Se11H14N2S2 [#15] by ML-r²SCAN+rVV10 -> elastic stiffness constant C66 5.5 GPa
LaCu5Al7 [Imm2] by ML-r²SCAN -> elastic stiffness constant C66 76.5 GPa